The numbers that follow are not calculations or measurements: all are machine-learned estimates of what the specified method would give. Some random noise has been added.

For the pairing energy for neutral defects (> 0 is attractive) for a defect pair of a cerium monovacancy and a niobium interstitial defect in ceria (CeO2) (Fm-3m), the ML-estimated hybrid DFT (HSE06) value is about 8.7 eV.
The short answer is that the ML-estimated hybrid DFT (HSE06) complex binding energy for neutral defects (> 0 is attractive) for the As–Nb complex (As_O–Nbᵢ) in monoclinic hafnium(IV) oxide (P2₁/c) is 3.7 eV.
ML-estimated hybrid DFT (HSE06) | the Nb-on-Te substitution and substitutional Sb on the Mo site side by side in MoTe₂ monolayer | binding energy (separated minus paired, all defects neutral) | 1.72 eV
Question: For Si_{P}–Ga_{In} in InP, what is the binding energy Eb for neutral defects (energy cost of separating the pair) in ML-estimated hybrid DFT (HSE06)? Answer: about 0.1 eV.
Note that the ML-estimated hybrid DFT (HSE06) association energy (positive means attraction) for neutral pair from neutral constituents for the (Pd_i + Hf_Al) complex in θ-alumina is 1.6 eV.
The ML-estimated hybrid DFT (HSE06) data give the binding energy (positive if they attract) (between neutral defects) for the Al–Sb complex (Alᵢ–Sb_O) in rutile titanium dioxide as -0.5 eV.
Within the ML-estimated hybrid DFT (HSE06) approximation, the pairing energy (> 0 is attractive) for neutral defects for the v(Si)-Ag(i) complex in O4 Si1 Zr1 (I4_1/amd) takes the value 8.9 eV.
In ML-estimated hybrid DFT (HSE06), the pairing energy (isolated neutral defects minus neutral pair, positive if bound) associated with a single Ag atom replacing Te and an extra Cu atom on the monolayer on neighbouring sites in MoTe₂ monolayer is 1.2 eV.
Based on ML-estimated hybrid DFT (HSE06), the pairing energy for neutral defects (energy released on pairing) for F_O-Au_i in HZO (Pc, no. 7, atomically ordered alloy) is estimated at 2.46 eV.
According to ML-estimated hybrid DFT (HSE06), the Eb (neutral pair from neutral constituents, positive if bound) for a substitutional Be impurity at the Zr site paired with a substitutional W impurity at the Zr site (BeZr–WZr) in baddeleyite (zirconium dioxide) equals about 2.02 eV.
Turning to H on F's site next to interstitial Co in CaF2 (Fm-3m), the ML-estimated hybrid DFT (HSE06) association energy (energy cost of separating the pair) for neutral defects amounts to 4.3 eV.
The ML-estimated hybrid DFT (HSE06) data give the binding energy (positive if they attract) (between neutral defects) for the (Y<sub>La</sub> + Cl<sub>O</sub>) complex in hexagonal La<sub>2</sub>O<sub>3</sub> as 1.15 eV.
ML-estimated hybrid DFT (HSE06) association energy (isolated defects minus complex) for neutral defects for the Mo_Ti-Mn_i complex in rutile titanium(IV) oxide: 2.5 eV.
